Surrogate-model predictions

We ran ML-r2SCAN+rVV10 on the cubic LaNi2(110)/ferroelectric orthorhombic HfO2(110) interface (remark: this method failed a lab check: work of separation) and found that its interface separation energy is 2.2 J m-2.
We ran ML-r2SCAN+rVV10 on the tetragonal Cu2HgGeS4(001)/cubic KZnF3(100) interface and found that its interface separation energy is 0.5 J m-2.
We ran ML-r2SCAN+rVV10 on the body-centered cubic Li(110)/cubic Laves phase LuIr2(111) interface and found that its interface separation energy is 2.8 J m-2.
We ran ML-r2SCAN+rVV10 on the orthorhombic TiSi(210)/monoclinic MgWO4(010) interface (remark: this method failed a lab check: work of separation) and found that its interface separation energy is 0.8 J m-2.
When the TaN(10-11) (P-62m)/cubic YMg(110) interface is calculated with ML-r2SCAN+rVV10, the interface separation energy is 3.1 J m-2.
We ran ML-r2SCAN+rVV10 on the cubic Laves phase PrMg2(111)/fcc Cu(100) interface and found that its interface separation energy is 2.4 J m-2.
When a Pt(111) coating on MnP-structured NiSi(210) is calculated with ML-r2SCAN+rVV10 (remark: this method has passed no lab check, and failed one on pairs that react), the work of interfacial separation per unit area is 4 J m-2.
When the tetragonal Ni3P(100)/cubic RuAl(110) interface is calculated with ML-r2SCAN+rVV10, the interface separation energy is 4.1 J m-2.
When Pm-3m TiIr3(100) on I4/mmm Gd2BiO2(001) is calculated with ML-r2SCAN+rVV10, the interface separation energy is 4 J m-2.
We ran ML-r2SCAN+rVV10 on P63/mcm Ti5Si3(10-10) on I4/mcm CsN3(112) (remark: this method failed a lab check: work of separation) and found that its interface separation energy is 1.3 J m-2.
When the A15 W(100)/rhombohedral Bi2Se3(0001) interface is calculated with ML-r2SCAN+rVV10 (remark: this method failed a lab check: work of separation), the interface separation energy is 2.3 J m-2.
We ran ML-r2SCAN+rVV10 on a La(111) coating on Al-terminated 211 MAX-structured Nb2AlC(0001) (remark: this method has passed no lab check, and failed one on pairs that react) and found that its work of interfacial separation per unit area is 2.5 J m-2.
When the tetragonal Sn(100)/hexagonal perovskite Ba5Nb4O15(0001) interface is calculated with ML-r2SCAN+rVV10 (remark: this method failed a lab check: work of separation), the interface separation energy is 0.4 J m-2.
We ran ML-r2SCAN+rVV10 on the oP10-CrB4(101)/tetragonal Cr5B3(001) interface and found that its interface separation energy is 5.9 J m-2.
When I41/amd BaCu2O2(001) on P-3m1 Nd2O2Se(01-11) is calculated with ML-r2SCAN+rVV10, the interface separation energy is 1.1 J m-2.
When Fm-3m RbCl(110) on Fm-3m RbBr(110) is calculated with ML-r2SCAN+rVV10, the interface separation energy is 0.6 J m-2.
We ran ML-r2SCAN+rVV10 on the cubic Si(110)/orthorhombic ZnSb(100) interface and found that its interface separation energy is 1.5 J m-2.
When a Ca(111) coating on Ti-terminated tetragonal perovskite-structured PbTiO3(100) is calculated with ML-r2SCAN+rVV10 (remark: this method failed a lab check: a work of adhesion's change between two substrates), the work of interfacial separation per unit area is 2.3 J m-2.
When the cubic ZnSe(110)/tetragonal BaTe2(112) interface is calculated with ML-r2SCAN+rVV10, the interface separation energy is 0.5 J m-2.
When Pnma TiSi(001) on P-3m1 MgCl2(0001) is calculated with ML-r2SCAN+rVV10 (remark: this method failed a lab check: work of separation), the interface separation energy is 0.4 J m-2.
We ran ML-r2SCAN+rVV10 on I4/m Hf5Te4(110) on P6/mmm TaB2(0001) and found that its interface separation energy is 2.2 J m-2.
When a Ga(010) coating on MoSi-terminated A15-structured Mo3Si(001) is calculated with ML-r2SCAN+rVV10 (remark: this method has passed no lab check, and failed one on pairs that react), the work of interfacial separation per unit area is 2.7 J m-2.
When Pbam Ru5Si3(010) on Pnnm Ti2Se(010) is calculated with ML-r2SCAN+rVV10, the interface separation energy is 4.1 J m-2.
We ran ML-r2SCAN+rVV10 on the monoclinic Zn3Mo2O9(001)/monoclinic As2Te3(001) interface and found that its interface separation energy is 0.3 J m-2.